Learned estimates of DFT results for possibly hypothetical materials:

monoclinic Sr(O₂)Br (C2/m); ML-r²SCAN; distance to the next conduction band 3.42 eV
tetragonal Sr₃PbS (I-4c2); ML-r2SCAN+rVV10; width of hyperbolic range 0.000 eV
monoclinic ordered Sr₀.₂₅Ca₀.₇₅Se (P2₁/m), at 300 K; ML-r2SCAN+rVV10; frequency below which heat is carried (90%) 128 cm-1
tetragonal Tb₆Ti₂In₇Co₆Pd₄ (P4/mbm); ML-r²SCAN; colour CIELAB (L*) 78.3
Te3O4 (I41/a); ML-r2SCAN+U; hole mass (in the ab plane) 1.87 m_e
tetragonal Li₅Pr₄Si₄O₁₆F (I-4); ML-r²SCAN; mean longitudinal polar phonon 60.9 meV
orthorhombic Sc₂TiO₅ (Pnma); ML-r²SCAN; hole polaron binding 282 meV
tetragonal Mn₂Cu₂GeSeO₄ (I-4); ML-r²SCAN; electron mass (in the ab plane) 0.36 m_e
Ti2Nb4Pd3 (Pnma); ML-r²SCAN; reflectance (633 nm) 65.2 %
tetragonal Rb₂PdCr₂O₆ (P4mm); ML-r2SCAN+U; distance to the next conduction band of its spin 0.24 eV
amorphous Si₄H (2.238 g/cm3); ML-r2SCAN with HSE06's shift (remark: a learned potential made the glass; this method failed a lab check); refractive index at 633 nm 3.98
BaNb₂O₆(001) contacted by HfSiS(001); ML-r2SCAN+rVV10 with HSE06 band edges (remark: this method failed a lab check); hole barrier 3.50 eV
triclinic Mg₈Si₂Se₂S₉ (P-1); ML-r2SCAN+rVV10; hole mass (along c) 1.51 m_e
monoclinic AlV₃O₉ (P2₁/c); ML-HSE; reflectance below the gap 0.091
tetragonal Mg₆CrVO₈ (P4/mmm); ML-r2SCAN+U; states at Fermi level 0.0532 per eV per atom
N9H9ClO3 (P21); ML-r2SCAN with spin–orbit coupling; r2SCAN gap with the coupling 3.75 eV
monoclinic SrAg₂ZnF₆ (P2₁/c); ML-r2SCAN shifted to the HSE06 gap; birefringence at long wavelengths 0.0076
(101) triclinic Y₂TaSiO₃ surface (P-1), from the bulk band edges; ML-r²SCAN; electron affinity 2.78 eV
Pd7NbGe2 (I4/mmm); ML-r²SCAN; cohesive energy with spin-orbit coupling 4.72 eV/atom
tetragonal UAsS (I4/mmm); ML-r²SCAN; interband ε2 (0.75 eV) 21.8
trigonal Ni₂Sn₂TeSeO₁₂ (P-31c); ML-r2SCAN+U; distance to the next valence band of its spin 0.008 eV
RhGe₄(10-11) (P3₁21) with a TiGe₂(111) overlayer; ML-r2SCAN+rVV10; contact potential -0.10 eV
monoclinic MgLuO(NO₄) (P2₁/c); ML-r2SCAN+U; density 5.13 g/cm³
Cmcm TiSi2(010) on P-3m1 TiTe2(0001); ML-r2SCAN+rVV10; contact potential -1.37 eV